| Formula | Space group | Theory | Result |
|---|---|---|---|
| Sc5Al2Cu4Ni5 | I4/mcm | ML-r2SCAN meta-GGA | reflectance at a wavelength of 633 nm 56.1 % |
| Hf5Co | Cmmm, no. 65 | ML-r2SCAN meta-GGA | mean imaginary part of the interband dielectric function from 800 to 2500 nm 44.5 |
| Ca2In2Bi15 | R-3m, no. 166 | ML-r2SCAN meta-GGA | interband contribution to ε_2 at 1 eV 68 |
| Li2ZnSnO4 | I-4m2 | ML-GW (G₀W₀@r2SCAN) | estimated lowest direct bandgap including spin-orbit interaction 4.53 eV |